Q: What does ML-r2SCAN give for BaBe$_3$O$_4$ (P-62c, hexagonal)?
A: The high-frequency dielectric constant ε$_∞$ (r2SCAN) is 3.18.

Task: estimate the ML-HSE06 result for Rb$_3$Ti$_2$Tl$_3$F$_{14}$ (Pmmm, orthorhombic).
Answer: electronic dielectric constant 2.49

Task: estimate the ML-HSE06 result for AgAlSiSe4 (I-4).
Answer: electronic dielectric constant 5.88

Q: What does ML-r2SCAN give for CaHf$_{15}$O$_{31}$ (P1, triclinic)?
A: The electronic dielectric constant is 4.46.

Task: estimate the ML-HSE06 result for LaTaS4 (I41/amd).
Answer: electronic dielectric constant 5.34

Task: estimate the ML-HSE06 result for Rb2NaHgF6 (I4/mmm).
Answer: electronic dielectric constant 2.48

Q: What does ML-HSE06 give for AgYTi$_2$Si$_2$O$_{10}$ (C2, monoclinic)?
A: The electronic dielectric constant is 3.89.

Task: estimate the ML-HSE06 result for LiCoPO4 (Fm-3m).
Answer: electronic dielectric constant 3.02

Task: estimate the ML-r2SCAN result for Li$_4$Sc$_4$In$_6$Ag$_6$Te$_5$O$_{15}$ (P-1, triclinic).
Answer: high-frequency dielectric constant ε$_∞$ (r2SCAN) 6.87

Q: What does ML-r2SCAN give for ThTi2O6 (C2/c)?
A: The electronic dielectric constant is 5.27.

Task: estimate the ML-r2SCAN result for TaBiSe$_2$S$_2$ (Cc, monoclinic).
Answer: high-frequency dielectric constant ε$_∞$ (r2SCAN) 11.4

Task: estimate the ML-r2SCAN result for CsKSb (R-3m, rhombohedral).
Answer: high-frequency dielectric constant ε$_∞$ (r2SCAN) 6.34

Task: estimate the ML-HSE06, on the structure from r²SCAN+U result for Sc$_2$ZnSb$_2$H$_2$O$_{10}$ (Cm, monoclinic).
Answer: HSE06 electronic dielectric constant 3.48

Task: estimate the ML-r²SCAN and HSE06 result for SrZn$_3$Cu$_2$O$_6$ (C2/m, monoclinic).
Answer: electronic dielectric constant 4.16

Q: What does ML-r2SCAN give for CsCaPb$_4$Se$_2$I$_7$ (R-3m, rhombohedral)?
A: The high-frequency dielectric constant ε$_∞$ (r2SCAN) is 5.66.

Q: What does ML-HSE06 give for Sr$_6$N$_2$Po$_3$ (I4/mmm, tetragonal)?
A: The electronic dielectric constant is 6.03.